Estimates for ideal, clean interfaces

[ML-predicted r²SCAN+rVV10] Os(0001) in contact with FeB-type ZrSi(111) (remark: this method has passed no lab check, and failed one on pairs that react): work of separation (WoS) = 4.18 J/m2
[ML-predicted r²SCAN+rVV10] I4/mmm In(101) on I41/a BaWO4(001) (remark: this method failed a lab check: work of separation): work of interfacial separation = 0.39 J/m2
[ML-predicted r²SCAN+rVV10] film of TiB2(10-12) (P6/mmm) on LaMg(110) (Pm-3m): work of interfacial separation = 3.06 J/m2
[ML-predicted r²SCAN+rVV10] Cmcm Ca3VN3(100) on Fm-3m PrN(100): work of interfacial separation = 1.06 J/m2
[ML-predicted r²SCAN+rVV10] film of NbRu(101) (P4/mmm) on AgInO2(11-20) (R-3m) (remark: this method failed a lab check: work of separation): work of interfacial separation = 2.95 J/m2
[ML-predicted r²SCAN+rVV10] I4/mcm CoSn2(101) on I-4 ZnGa2S4(100) (remark: this method failed a lab check: work of separation): work of interfacial separation = 0.71 J/m2
[ML-predicted r²SCAN+rVV10] R-3m RbErO2(0001) on F-43m CdS(110): work of interfacial separation = 0.3 J/m2
[ML-predicted r²SCAN+rVV10] film of LuMg(110) (Pm-3m) on Ta2C(10-10) (P-3m1): work of interfacial separation = 4.25 J/m2
[ML-predicted r²SCAN+rVV10] film of Cs2PtCl6(110) (Fm-3m) on CdBr2(0001) (P63mc): work of interfacial separation = 0.14 J/m2
[ML-predicted r²SCAN+rVV10] film of Zr2Ni(101) (I4/mcm) on Ti(10-11) (P63/mmc): work of interfacial separation = 3.78 J/m2
[ML-predicted r²SCAN+rVV10] TiAl(101) in contact with B-terminated aluminium diboride-type ScB2(0001) (remark: this method has passed no lab check, and failed one on pairs that react): work of separation (WoS) = 5.6 J/m2
[ML-predicted r²SCAN+rVV10] film of VB(111) (Cmcm) on NiGe(101) (Pnma): work of interfacial separation = 3.76 J/m2
[ML-predicted r²SCAN+rVV10] film of V3S(110) (I-42m) on V3Si(100) (Pm-3n): work of interfacial separation = 3.9 J/m2
[ML-predicted r²SCAN+rVV10] film of Ag(110) (Fm-3m) on SnF4(001) (I4/mmm) (remark: this method failed a lab check: work of separation): work of interfacial separation = 0.55 J/m2
[ML-predicted r²SCAN+rVV10] film of TiRu(111) (Pm-3m) on CuMnAs(001) (P4/nmm): work of interfacial separation = 3.87 J/m2
[ML-predicted r²SCAN+rVV10] film of LiO(0001) (P63/mmc) on KCuO2(110) (Cmcm): work of interfacial separation = 1.36 J/m2
[ML-predicted r²SCAN+rVV10] I4/mmm In(001) on P-3m1 HfSe2(0001) (remark: this method failed a lab check: work of separation): work of interfacial separation = 0.41 J/m2
[ML-predicted r²SCAN+rVV10] film of TaN(100) (Fm-3m) on SrAg5(10-10) (P6/mmm): work of interfacial separation = 1.48 J/m2
[ML-predicted r²SCAN+rVV10] R-3m Sr3V2O8(0001) on Fm-3m BaO(100): work of interfacial separation = 0.67 J/m2
[ML-predicted r²SCAN+rVV10] film of TiAl(101) (P4/mmm) on Ca2PI(0001) (R-3m) (remark: this method failed a lab check: work of separation): work of interfacial separation = 0.4 J/m2
[ML-predicted r²SCAN+rVV10] film of FeNi3(100) (Pm-3m) on PbSe(100) (Fm-3m) (remark: this method failed a lab check: work of separation): work of interfacial separation = 2.04 J/m2
[ML-predicted r²SCAN+rVV10] film of MnBi(10-10) (P63/mmc) on Pt2B(0001) (P63/mmc): work of interfacial separation = 2.37 J/m2
[ML-predicted r²SCAN+rVV10] film of TaRu(101) (P4/mmm) on Mo2GaC(10-12) (P63/mmc): work of interfacial separation = 4.49 J/m2
[ML-predicted r²SCAN+rVV10] film of Ti3InN(100) (Pm-3m) on ZnSe(110) (F-43m) (remark: this method failed a lab check: work of separation): work of interfacial separation = 1.64 J/m2
[ML-predicted r²SCAN+rVV10] Pmmn RuB2(110) on P21/c La2Si2O7(011) (remark: this method failed a lab check: work of separation): work of interfacial separation = 0.96 J/m2
[ML-predicted r²SCAN+rVV10] Pa-3 PdSb2(111) on P-3m1 CaMg2Sb2(0001) (remark: this method failed a lab check: work of separation): work of interfacial separation = 1.65 J/m2
[ML-predicted r²SCAN+rVV10] P6/mmm ThNi2(10-11) on Pnna SnWO4(010) (remark: this method failed a lab check: work of separation): work of interfacial separation = 2.11 J/m2
[ML-predicted r²SCAN+rVV10] R3m NiS(10-11) on Cmcm LaRh(010): work of interfacial separation = 2.7 J/m2
[ML-predicted r²SCAN+rVV10] P6/mmm YbSi2(11-20) on Im-3m Nb(110): work of interfacial separation = 3.07 J/m2
[ML-predicted r²SCAN+rVV10] Pt(001) in contact with wurtzite-type ZnO(11−20) (remark: this method failed a lab check: a work of adhesion's change between two substrates): work of separation (WoS) = 1.65 J/m2
[ML-predicted r²SCAN+rVV10] Cmc21 Si2N2O(100) on Pbca ZnAs(001): work of interfacial separation = 1.66 J/m2
[ML-predicted r²SCAN+rVV10] F-43m NiMnSb(111) on P63/mmc GaS(0001) (remark: this method failed a lab check: work of separation): work of interfacial separation = 0.79 J/m2